Machine-learned estimates follow: all values approximate what the named method would give, and none is a calculation or measurement. Some random noise has been added.

In this work, the binding energy (neutral pair relative to its separate neutral parts, positive if bound) for substitutional Ni on the Si site and substitutional Sn on neighbouring sites in Si (Fd-3m) at the surrogate HSE06 level is about 0.08 eV.
Entry for a film of Cu(001) on HfO2(110) (polar orthorhombic hafnia structure) with Ti at 0.42 monolayer coverage at the interface (remark: not checked against measurements): surrogate r2SCAN separation energy per unit area (after relaxation, impurity kept on the side that minimizes the energy) = 2.6 J/m².
According to surrogate r2SCAN, the energy of segregation (dopant at the optimal interface site minus dopant in the semiconductor) for a single Cl interstitial at the amorphous Y2O3/Si(001) interface (remark: an idealized interface; a learned potential made the glass) equals -5.3 eV.
[surrogate HSE06] The binding energy (neutral pair relative to its separate neutral parts, positive if bound) for Mg occupying one La site and S on the O sublattice side by side in LaAlO3 is 1.6 eV.
For Au(111) deposited over 5.4e14 atoms/cm² of H on MoN-ended δ-MoN-type MoN(11-20) (remark: not checked against measurements), we find the surrogate r2SCAN relaxed work of separation (cost per unit area of detaching the film, with the impurity on the more favourable face) to be 1.1 J/m².
The surrogate HSE06 value of the pairing energy (isolated neutral defects minus neutral pair, positive if bound) for Li at an interstitial site and Mo at a site normally held by Si on neighbouring sites in silicon is 1.46 eV.
Density functional theory with surrogate HSE06 puts the pairing energy (isolated neutral defects minus neutral pair, positive if bound) for monolayer MoTe2 with one In atom in place of a host Te atom sitting right next to a single Ti adatom at 0.9 eV.
Entry for the Rh(111)/cubic perovskite-type KTaO3(110) interface with 8.9 atoms of Cl per square nanometre (remark: not checked against measurements): surrogate r2SCAN interfacial work of separation = about 0.2 J/m2.
Property: neutral binding energy (referenced to the two isolated neutral defects, positive if pairing is favoured); system: AlN with substitutional Au on the Al site sitting right next to substitutional O on the N site; surrogate HSE06 value: 4.71 eV.
Note that the surrogate r2SCAN relaxed work of separation (cost per unit area of detaching the film, with the impurity on the more favourable face) for a film of Nb(110) on HfN(110) (rock salt structure) with 1.1e15 F atoms per square centimetre at the interface (remark: not checked against measurements) is 0.53 J/m2.
The entry for a cluster of one Mg and one Bi substituted next to a vacancy in silicon records the surrogate HSE06 total complex binding energy (summed formation energies of the neutral constituents minus that of the neutral cluster) as 4.2 eV.
[surrogate HSE06] The defect binding energy (pair and separate parts all uncharged, positive means bound) for one Ta atom in an interstitial position and substitutional P on the Ge site side by side in quartz-type GeO2 is 0.3 eV.
As for Mo(110) bonded to B-type pentoxide-type Nb2O5(111) with 1.4e15 S atoms per square centimetre in between (remark: this method failed a lab check: a work of adhesion's change between two substrates), the work of adhesion (energy per area to part the interface into relaxed surfaces, leaving the impurity where the energy is lower) with surrogate r2SCAN+rVV10 comes out at 0.41 J/m².
The surrogate r2SCAN functional places the interfacial work of separation for an overlayer of TiN(001) on Si-ended V3Si(111) (A15 structure) with O impurities at 5.3e14 cm⁻² at the buried interface (remark: not checked against measurements) at about 1.5 J/m2.
In this work, the pair stabilization energy (energy saved by combining two neutral defects into a neutral complex) for a single W interstitial with an extra Li atom between lattice sites as its nearest neighbour in θ-Al2O3 at the surrogate HSE06 level is 0.05 eV.
The short answer is that the surrogate r2SCAN+rVV10 work of separation for Ir(111) bonded to polar orthorhombic hafnia-type HfO2(110) with S at 12.3 atoms per nm² in between (remark: this method failed a lab check: a work of adhesion's change between two substrates) is 0.5 J/m².
